Estimates, from a fitted model

# ML-estimated band-gap energy [eV]; ML-estimated Debye characteristic temperature [kelvin]; ML-estimated high-frequency dielectric constant
Zn0.81Mn0.19Te (F-43m, #216): 2.28 206 7.3
BiCl0.15F2.85: 4.34 238 3.5
Cd0.8797Pd0.0463Al0.066Te1.008: 1.39 157 7.6
Ge2K2S8Zn3 (Aea2, #41): 3.20 252 4.5
CoI3: 1.85 122 6.2
TlTe1.8AsS0.2: 0.70 154 24
Y2HfSe5: 0.91 255 9
Hg2Se4Si: 1.61 170 8
BiSBr0.42Cl0.58: 1.85 158 8
AgGa0.38In0.62S2 (I-42d, #122): 2.16 223 5.9
Bi2Cs3F3I6: 1.99 117 4.7
Ag2Mo2O11Se2: 3.04 251 4.4
GeTe0.8S0.2: 0.65 211 33
CaH6O5Zn: 5.51 405 2.5
O5S2: 4.97 217 2.6
CCuNO: 4.03 210 3.5
Bi3CsO11Se2: 3.24 239 4.2
MgO0.84I0.16: 5.77 587 3.3
Cs2CuCl0.43Br3.57: 1.78 114 3.2
CuGePt3Se7: 0.78 214 16
Ga6Ag3Sb2As5: 0.53 253 14
Cl9Cs2SbZr: 3.66 148 3.1
Ge0.9Si0.1O2: 5.14 415 2.9
CaO2PSb: 1.74 316 6.4
AgNa3O7Ta2: 3.50 325 3.7
Cs2Te4Zn3: 2.71 153 5.7
Ba3Gd2O16P4: 6.69 393 3.0
Sc4Pd(SeO3)4: 2.79 353 3.8
Ba2As1.63Bi0.37Se5: 1.29 189 8
Li0.8Ag1.2In2SiSe6: 1.97 196 6.3
Rb2Eu0.94Y0.06SiO5: 3.28 297 3.0
Dy4Ga3LaO12: 4.88 433 3.7